glassy aluminum-carbon-nitrogen-hydrogen (9 at.% Al, 63 at.% C, 4 at.% N and 24 at.% H, 2.795 g/cm3)
functional: ML-DFT-r2SCAN
remark: a learned potential made the glass
DC dielectric constant: 10.6

glassy Ta25.1La8.8O46.3N19.8
functional: ML-DFT-r2SCAN
remark: a learned potential made the glass
DC dielectric constant: 23.6

glassy Ca19.6Al13.5Nb7.8O59.2
functional: ML-DFT-r2SCAN
remark: a learned potential made the glass
DC dielectric constant: 13.0

amorphous In33Al25Mg22Zn20 oxide
functional: ML-DFT-r2SCAN
remark: a learned potential made the glass
DC dielectric constant: 12.1

amorphous Hf55La41Al4 oxide
functional: ML-DFT-r2SCAN
remark: a learned potential made the glass
DC dielectric constant: 21.4

glassy Ti18Si9.3Zr6O66.7
functional: ML-DFT-r2SCAN
remark: a learned potential made the glass
DC dielectric constant: 16.4

amorphous Si70La21Mo9 oxynitride with 52% N
functional: ML-DFT-r2SCAN
remark: a learned potential made the glass
DC dielectric constant: 12.7

melt-quenched amorphous tin-arsenic (62 at.% Sn and 38 at.% As)
functional: ML-DFT-r2SCAN
remark: a learned potential made the glass
DC dielectric constant: 29.8

Si-Ta-O-N glass (cation ratio Si:Ta = 91:9, N/(N+O) = 0.05)
functional: ML-DFT-r2SCAN
remark: a learned potential made the glass
DC dielectric constant: 4.61

glassy Sn22.7Si5.2Zn4.8K4.5O62.8
functional: ML-DFT-r2SCAN
remark: a learned potential made the glass
DC dielectric constant: 11.9

glassy B:H (29 at.% B and 71 at.% H, 1.626 g/cm3)
functional: ML-DFT-r2SCAN
remark: a learned potential made the glass
DC dielectric constant: 5.18

glassy W18.3Mg7.8Zn3.7Hf1.2O68.9
functional: ML-DFT-r2SCAN
remark: a learned potential made the glass
DC dielectric constant: 10.5

glassy Si19.8Nb11.6O68.6
functional: ML-DFT-r2SCAN
remark: a learned potential made the glass
DC dielectric constant: 7.35

glassy Al36.4Li5.9O57.6
functional: ML-DFT-r2SCAN
remark: a learned potential made the glass
DC dielectric constant: 8.2

glassy Hf40.2O18.5N41.3
functional: ML-DFT-r2SCAN
remark: a learned potential made the glass
DC dielectric constant: 26.2

amorphous Ge31As13Se56
functional: ML-DFT-r2SCAN
remark: a learned potential made the glass
DC dielectric constant: 11.3

glassy Si18.2B9.5La5.5Y3.3O63.6
functional: ML-DFT-r2SCAN
remark: a learned potential made the glass
DC dielectric constant: 7.6

glassy Si15.3B11.6P7.2O65.9
functional: ML-DFT-r2SCAN
remark: a learned potential made the glass
DC dielectric constant: 3.92

amorphous Sb51Ga6Se43
functional: ML-DFT-r2SCAN
remark: a learned potential made the glass
DC dielectric constant: 31.6

glassy Zr21.1Sc14.7O64.2
functional: ML-DFT-r2SCAN
remark: a learned potential made the glass
DC dielectric constant: 22.9

glassy Si16.6Al12.8Ta5.2O65.4
functional: ML-DFT-r2SCAN
remark: a learned potential made the glass
DC dielectric constant: 6.19

glassy Ta25.6Pb5.2O69.2
functional: ML-DFT-r2SCAN
remark: a learned potential made the glass
DC dielectric constant: 20.1

glassy La23.8Bi10.3P4.2O61.7
functional: ML-DFT-r2SCAN
remark: a learned potential made the glass
DC dielectric constant: 22.1

glassy Al30.1P7.1O62.8
functional: ML-DFT-r2SCAN
remark: a learned potential made the glass
DC dielectric constant: 7.07

amorphous Se74Ta26 oxide
functional: ML-DFT-r2SCAN
remark: a learned potential made the glass
DC dielectric constant: 13.6

glassy scandium-arsenic-selenium (19 at.% Sc, 11 at.% As and 70 at.% Se)
functional: ML-DFT-r2SCAN
remark: a learned potential made the glass
DC dielectric constant: 13.7

glassy zirconium-antimony-selenium (15 at.% Zr, 32 at.% Sb and 53 at.% Se)
functional: ML-DFT-r2SCAN
remark: a learned potential made the glass
DC dielectric constant: 27.0

glassy La33Si5.8O61.2
functional: ML-DFT-r2SCAN
remark: a learned potential made the glass
DC dielectric constant: 23.5

amorphous 35.1Bi₂O₃–31.1SrO–17.6TiO₂–16.2HfO₂ (mol%)
functional: ML-DFT-r2SCAN
remark: a learned potential made the glass
DC dielectric constant: 19.8

glassy Si21Zr7.2B6.2O65.6
functional: ML-DFT-r2SCAN
remark: a learned potential made the glass
DC dielectric constant: 5.76

glassy Ta15.4Ti10.2Hf5.2O69.2
functional: ML-DFT-r2SCAN
remark: a learned potential made the glass
DC dielectric constant: 21.3

glassy Hf25.8Y9.1O65.2
functional: ML-DFT-r2SCAN
remark: a learned potential made the glass
DC dielectric constant: 19.3